# Predictions of a model fitted to DFT (not calculations)

Sr$_{6}$CeO$_{8}$ (Fm$\bar{3}$m) by ML-r2SCAN shifted to the HSE06 gap → zero-frequency electronic refractive index 1.8
Ge/Al$_{0.8125}$Ga$_{0.1875}$As$_{0.6875}$Sb$_{0.3125}$ interface grown on GaAs(001) by ML-HSE06+SOC → estimated band gap of Ge 0.7 eV